Estimates for ideal, clean interfaces

Zn(0001) (P6_3/mmc)/Zr5Si3(0001) (P6_3/mcm) interface; surrogate r2SCAN+rVV10; work of interfacial separation: 2.77 J/m²
W(110)–B-terminated VB2(0001) interface; surrogate r2SCAN+rVV10 (remark: this method has passed no lab check, and failed one on pairs that react); work of separation (WoS): 5.56 J/m²